Estimated by a model fitted to DFT

{"compound": "C2/c Ta2O5(100) on P-3m1 CaCd2Sb2(0001)", "method": "ML-estimated r2SCAN+rVV10", "W_sep [J/m^2]": 0.47}
{"compound": "BaSnO3(100) [Pm-3m] on CaPtO3(010) [Cmcm]", "method": "ML-estimated r2SCAN+rVV10", "W_sep [J/m^2]": 1.59}
{"compound": "WN(10-10) [P-6m2] on PdGa(110) [P213]", "method": "ML-estimated r2SCAN+rVV10", "W_sep [J/m^2]": 1.39}
{"compound": "CsF(100) [Fm-3m] on Ca4As2O(101) [I4/mmm]", "method": "ML-estimated r2SCAN+rVV10", "W_sep [J/m^2]": 0.83}
{"compound": "HoMg(110) [Pm-3m] on YF3(111) [Pnma]", "method": "ML-estimated r2SCAN+rVV10", "remark": "this method failed a lab check: work of separation", "W_sep [J/m^2]": 1.18}
{"compound": "PbO(100) [Pbcm] on Sr4P2O(101) [I4/mmm]", "method": "ML-estimated r2SCAN+rVV10", "W_sep [J/m^2]": 0.55}
{"compound": "Cu(111) in contact with C40-type VSi2(11−21)", "method": "ML-estimated r2SCAN+rVV10", "remark": "this method has passed no lab check, and failed one on pairs that react", "W_sep [J/m^2]": 3.2}
{"compound": "MoP(0001) [P-6m2] on YCu5(10-10) [P6/mmm]", "method": "ML-estimated r2SCAN+rVV10", "W_sep [J/m^2]": 3.48}
{"compound": "Zr(0001) [P63/mmc] on ZrS2(0001) [P-3m1]", "method": "ML-estimated r2SCAN+rVV10", "remark": "this method failed a lab check: work of separation", "W_sep [J/m^2]": 2.37}
{"compound": "Pnma Ni2Si(100) on I-43d Sc4C3(100)", "method": "ML-estimated r2SCAN+rVV10", "remark": "this method failed a lab check: work of separation", "W_sep [J/m^2]": 3.87}
{"compound": "I4/mcm Ta2Ni(211) on Fm-3m Co2MnSi(111)", "method": "ML-estimated r2SCAN+rVV10", "W_sep [J/m^2]": 5.15}
{"compound": "Ti2InN(0001) [P63/mmc] on MoTe2(001) [P21/m]", "method": "ML-estimated r2SCAN+rVV10", "W_sep [J/m^2]": 2.12}
{"compound": "Pnma MgB4(001) on I-42d ZnSnP2(101)", "method": "ML-estimated r2SCAN+rVV10", "W_sep [J/m^2]": 1.51}
{"compound": "TaP(101) [I41md] on Pt2Si3(0001) [P63/mmc]", "method": "ML-estimated r2SCAN+rVV10", "W_sep [J/m^2]": 2.7}
{"compound": "Fddd TiSi2(010) on P4/mmm CuAu(110)", "method": "ML-estimated r2SCAN+rVV10", "W_sep [J/m^2]": 2.74}
{"compound": "IrAs3(110) [Im-3] on CaCl2(010) [Pnnm]", "method": "ML-estimated r2SCAN+rVV10", "W_sep [J/m^2]": 0.64}